Machine-learning estimates, not calculations

According to estimated DFT-HSE06, titanium incorporated on the gallium sublattice complexed with molybdenum incorporated on the gallium sublattice (TiGa–MoGa) in GaN (gallium nitride) has a binding energy of the complex for Mo_Ga[3+] + Ti_Ga[+] → (Mo_Ga–Ti_Ga)[4+] (> 0 is attractive) of -1.37 eV.
At the estimated DFT-HSE06 level, interstitial Co next to interstitial Ni in diamond cubic Si (space group Fd-3m) shows a binding energy of the complex for Coᵢ[0] + Niᵢ[0] → (Coᵢ–Niᵢ)[0] (> 0 is attractive) of 0.18 eV.
According to ML-estimated DFT-HSE06, beryllium in an interstitial position complexed with tungsten incorporated on the hafnium sublattice (Beᵢ–W_Hf) in polar orthorhombic hafnium oxide (space group Pca2₁) has a binding energy of the complex for W_Hf[2+] + Beᵢ[2+] → (W_Hf–Beᵢ)[4+] (> 0 is attractive) of -0.29 eV.
According to surrogate DFT-HSE06, C on O's site next to Mo on Al's site in θ-Al2O3 (space group C2/m) has a binding energy of the complex for EF at the CBM (> 0 is attractive) of 0.41 eV.